About these data: all values are estimated by a machine-learned model of the named method and are neither calculated nor measured. Some random noise has been added.

Surrogate HSE06 puts the binding energy (energy released when two neutral defects form a neutral pair) for substitutional Ca on the Si site and La at a site normally held by Ge side by side in SiGe, ordered as zinc blende (the real alloy is random) at 2.0 eV.
The surrogate HSE06 prediction for the association energy (energy released on pairing, with all species neutral) of the Au interstitial next to Ga at a site normally held by Ti in SrTiO3 is 0.99 eV.
At the surrogate HSE06 level, the pair binding energy (energy of the isolated neutral defects minus that of the neutral pair) for a complex of substitutional Na and Al substituting for Si at nearest-neighbour separation in Si (Fd-3m) is about 0.9 eV.
Method: surrogate r2SCAN; property: segregation energy (negative when the best interface site is more stable than a site inside the semiconductor); structure: Be substituting for Si at the junction of NbAu2 and Si(111) (remark: an idealized interface); value: -1.7 eV.
Using surrogate HSE06, we find that the pair binding energy for a defect pair in Al2O3 (R-3c) with interstitial Mn next to interstitial B (remark: all defects neutral) is about 2.2 eV.
The surrogate r2SCAN+rVV10 data give the work of separation after relaxation for W(110) bonded to SrO-ended SrTiO3(001) (cubic perovskite structure) with Mg impurities at 4.9e14 cm⁻² in between (remark: this method failed a lab check: a work of adhesion's change between two substrates) as 1.47 J/m2.
Q: What is the surrogate r2SCAN relaxed work of separation for CoSi2(110) (fluorite structure) coated with Sb(0001), with 1.71 ML of H at the boundary (remark: not checked against measurements)? A: 0.1 J/m².
When the N_Si substitutional defect at the junction of NiB and Si(110) (remark: an idealized interface) is treated with surrogate r2SCAN, the segregation energy is about -3.1 eV.
The surrogate r2SCAN functional places the segregation energy (dopant energy at the best interface site minus that inside the semiconductor) for a single Cu interstitial at the junction of RhSi and Si(001) (remark: an idealized interface) at -2.04 eV.
Using surrogate r2SCAN+rVV10, we find that the relaxed work of separation for the Co(0001)/ZrO2(001) (baddeleyite structure) interface with an amount of S equivalent to 1/2 ML (remark: this method failed a lab check: a work of adhesion's change between two substrates) is about 0.4 J/m².
Applied to the GdSi (FeB type)/Si(110) interface with S substituting for Si (remark: an idealized interface), surrogate r2SCAN gives the interface segregation energy as -4.3 eV.
The surrogate r2SCAN value of the relaxed adhesion energy (work per area to split the interface, minimized over which surface keeps the impurity) for the Ti(0001)/TeO2(101) (paratellurite structure) stack with an amount of F equivalent to 1/3 ML between the layers (remark: not checked against measurements) is about 4.58 J/m2.
